Neural-network predictions for possibly hypothetical materials (not calculations):

According to ML-r2SCAN shifted to the HSE06 gap, K4CoRuO6 (space group C2) has an index of refraction n for 589 nm light of 2.27. According to ML-r2SCAN shifted to the HSE06 gap, KAgCuF6 (space group P312) has an index of refraction n for 589 nm light of 1.92. At the ML-r2SCAN+rVV10 shifted to the HSE06 gap level, KRbPoBr4Cl2 (space group Cmm2) shows an index of refraction n for 589 nm light of 2.16. According to ML-r2SCAN+rVV10 shifted to the HSE06 gap, CsPbBiCl6 (space group P-31c) has an index of refraction n for 589 nm light of 1.88. At the ML-r2SCAN+rVV10 shifted to the HSE06 gap level, PO3 (space group C2/m) shows an index of refraction n for 589 nm light of 1.57. According to ML-r2SCAN shifted to the HSE06 gap, Li2CaMgAl2N4 (space group P-1) has an index of refraction n for 589 nm light of 2.14. At the ML-r2SCAN shifted to the HSE06 gap level, K2CdSiTe4 (space group P-1) shows an index of refraction n for 589 nm light of 2.71. According to ML-r2SCAN+rVV10 shifted to the HSE06 gap, LaIn5Hg2Se3S8 (space group P-3m1) has an index of refraction n for 589 nm light of 2.96. At the ML-r2SCAN+rVV10 shifted to the HSE06 gap level, Ca5O4Se (space group Immm) shows an index of refraction n for 589 nm light of 2.01. At the ML-r2SCAN+rVV10 shifted to the HSE06 gap level, AuFeGeS4 (space group I-4) shows an index of refraction n for 589 nm light of 3.68. According to ML-r2SCAN shifted to the HSE06 gap, BeAs4 (space group P3_121) has an index of refraction n for 589 nm light of 4.42. According to ML-r2SCAN+U shifted to the HSE06 gap, KBaF3 (space group P6_3/mmc) has an index of refraction n for 589 nm light of 1.47. At the ML-r2SCAN shifted to the HSE06 gap level, RbPa2O5F (space group P4/mmm) shows an index of refraction n for 589 nm light of 1.89. At the ML-r2SCAN+U shifted to the HSE06 gap level, Cs16Ca3MgZn6Co2 (space group I41/amd) shows an index of refraction n for 589 nm light of 2.77. At the ML-r2SCAN+rVV10 shifted to the HSE06 gap level, FrPt2Te3 (space group R-3m) shows an index of refraction n for 589 nm light of 3.90. At the ML-r2SCAN shifted to the HSE06 gap level, Y2WO6 (space group Immm) shows an index of refraction n for 589 nm light of 2.19. At the ML-r2SCAN shifted to the HSE06 gap level, LaSbF6 (space group Cmc21) shows an index of refraction n for 589 nm light of 1.68. According to ML-r2SCAN+rVV10 shifted to the HSE06 gap, BaBrF (space group P4/nmm) has an index of refraction n for 589 nm light of 1.79. At the ML-r2SCAN+U shifted to the HSE06 gap level, ScNbCr3Pb2O14 (space group C2/m) shows an index of refraction n for 589 nm light of 2.54. At the ML-r2SCAN+rVV10 shifted to the HSE06 gap level, Ba4TiAs4 (space group P-43n) shows an index of refraction n for 589 nm light of 3.76. According to ML-r2SCAN+U+rVV10 shifted to the HSE06 gap, TlK2PtBr6 (space group P1) has an index of refraction n for 589 nm light of 2.10. At the ML-r2SCAN+rVV10 shifted to the HSE06 gap level, B5H5S9 (space group P-1) shows an index of refraction n for 589 nm light of 2.11. According to ML-r2SCAN+rVV10 shifted to the HSE06 gap, NaNdTe2 (space group R-3m) has an index of refraction n for 589 nm light of 3.02. At the ML-r2SCAN shifted to the HSE06 gap level, La2Ag2O2TeSe (space group P4mm) shows an index of refraction n for 589 nm light of 2.93.